Properties predicted by machine learning for real and hypothetical materials:

crystal; space group; case; method; remark; result
Sc0.9Hf0.1O1.55/Si3Ge; -; -; ML-r²SCAN with hybrid band edges; "a learned potential made the glass; this method failed a lab check"; conduction band offset of Sc0.9Hf0.1O1.55 with respect to Si3Ge 1.84 eV
a-SiC1.5 (density 2.540 g/cm³); -; -; ML-r²SCAN+rVV10; a learned potential made the glass; elastic modulus (E) 237 GPa
As1 Ge1 Mg1 P1; Cc; germanium vacancy defect; ML-r²SCAN with HSE06 band edges; further charges may be stable; charge-state transition level (0/+) referenced to the VBM 0.34 eV
Ga0.625In0.375Sb/AlSb0.8125As0.1875 heterojunction on a (001) AlP substrate; -; -; ML-HSE06+SOC; this method failed a lab check; conduction band offset of AlAs0.1875Sb0.8125 with respect to In0.375Ga0.625Sb -0.03 eV
amorphous Y oxynitride with 43% N; -; -; ML-r²SCAN+rVV10; a learned potential made the glass; elastic modulus (E) 102 GPa
MgIn contact to GaN(10-10); -; -; ML-r2SCAN; -; specific interface energy γi 0.61 J/m2
LiIn2AsS2; I-4m2; -; ML-r²SCAN+rVV10; -; modulus of rigidity 20.3 GPa
RbAl(NH2)4; P4/n; -; ML-r²SCAN+rVV10; -; formation enthalpy -0.59 eV atom⁻¹
ZrCu2Al; Fm-3m; -; ML-r2SCAN; -; electrical resistivity at 300 K 14.9 μΩ·cm
amorphous Al59Lu34Si7 oxynitride with 50% N; -; -; ML-r²SCAN+rVV10; a learned potential made the glass; mass density (ρ) 5.68 g/cm3
Hf5Sn3 contact to H-terminated diamond(001); -; -; ML-r2SCAN; -; specific interface energy γi 1.42 J/m2
amorphous arsenic-antimony-selenium-sulfur (16 at.% As, 29 at.% Sb, 7 at.% Se and 48 at.% S); -; -; ML-r²SCAN with HSE06's shift; "a learned potential made the glass; this method failed a lab check"; estimated Tauc band gap 1.64 eV
Cu2HgGeS4(001) (I-42m) on LiZnN(110) (F-43m), coincidence cell 2; -; -; ML-r²SCAN+rVV10; this method failed a lab check; ideal work of separation 1.00 J/m2
BiInTe3; P21/m; at 300 K; ML-r²SCAN+rVV10; -; monoisotopic lattice thermal conductivity 0.89 W m-1 K-1
ZnIn6Te2Se6; Cmc21; -; ML-r²SCAN+rVV10; -; formation enthalpy -0.58 eV atom⁻¹
ordered FeRh2Ga0.5Al0.5 (100); P4/mmm; -; ML-RPBE; -; RPBE adsorption energy of N 0.00 eV
LaY0.75Ga0.25O3/Ba0.5Pb0.5Hf0.5Ti0.5O3 heterojunction on a (001) NdGaO3 substrate; -; -; an ML model of a dielectric-dependent hybrid+SOC; this method failed a lab check; valence band offset of LaGa0.25Y0.75O3 with respect to Ba0.5Pb0.5Hf0.5Ti0.5O3 -0.65 eV
Fm-3m Pd(100) on Fm-3m NaCl(110); -; -; ML-r²SCAN+rVV10 with HSE06 band edges; this method failed a lab check; Ec − EF at the interface 2.60 eV
Gd2ZrO5; Pnma; -; ML-r²SCAN+U; -; formation enthalpy -3.81 eV atom⁻¹
As1 Fe1 Ta4 (001); P4/mcc; -; ML-PBEsol; -; vacuum work function 4.33 eV
amorphous Si82Zr10La8 oxide; -; -; ML-r²SCAN+rVV10; a learned potential made the glass; mass density (ρ) 2.84 g/cm3
amorphous Ta77Y12Zr11 oxide; -; -; ML-r²SCAN+rVV10; a learned potential made the glass; energy of formation from the elements -3.19 eV atom⁻¹
a-Si0.323C0.677:H (35 at.% H, density 2.515 g/cm³); -; -; ML-r2SCAN; a learned potential made the glass; DC dielectric constant 8.2
largely disordered NbPt gate electrode on Al2O3; -; -; ML-r2SCAN; a learned potential made the glass; ideal work of separation with unrelaxed surfaces 3.03 J/m2